Estimates, from a fitted model

For each compound: ML-estimated elastic constant C11 [GPa]; ML-estimated rigidity modulus [GPa]; ML-estimated volume per atom V₀ [Å³]; ML-estimated heat of formation [eV/atom]
Te0.9As0.1 = 46.5 14 32.3 0.00
Pr33Fe13B18C34 = 215 60 15.32 -0.45
LuCo2B2C = 319 80 10.46 -0.49
Cs3Ni3Ru2Br15 = 25.7 6.7 30.8 -1.0
Mn3Al2(SiSe4)3 = 64 20 24.1 -0.8
Ti0.94Zr0.06B1.97 = 647 260 8.73 -1.1
Hf0.37Y0.63O1.909 = 294 90 12.92 -3.9
GdSCl = 92 27 23.7 -2.5
VMnCu2 (Fm-3m) = 156 60 12.97 -0.01
B3Nb (I4/mmm) = 554 220 8.89 -0.60
Cu0.58Au0.42 = 187 38 14.09 -0.06
KLiWO4 = 52 13 16.67 -2.4
Pb0.1Sn0.9 = 66 17 28.3 -0.04
ErBe5.2B7.8 (Fm-3c) = 411 160 8.51 -0.36
MgTa2Pb3O9 = 165 62 13.38 -2.4
PdN2 = 274 76 10.27 0.36
CrCoIr = 400 150 12.44 -0.07
RbBaTa3O3F12 = 84 18 15.23 -3.5
As4I5 = 21.5 7.3 35.0 -0.11
ZnF = 85 21 13.76 -1.9
CsFe2Cl5 = 34.6 10 26.1 -1.5
Mn7Co4O17 = 260 66 10.21 -1.8
YNi2B2Ba = 156 41 17.51 -0.39
Ca2GeS4 = 63 20 24.7 -1.6
ZrC0.846B0.094 = 426 150 13.46 -1.0
TmTa3 = 200 43 20.3 0.01
AlPd3 = 225 59 14.33 -0.67
Cs2K3Sr2AlF12 = 66 17 18.58 -3.6
Si0.7Al0.3 = 146 49 18.28 0.01
Li6ZnCl8 = 42.9 17 18.33 -2.0
Eu0.55Ba0.45O = 147 45 18.61 -3.1
Sr2Ni17As9F11 = 173 42 13.47 -1.2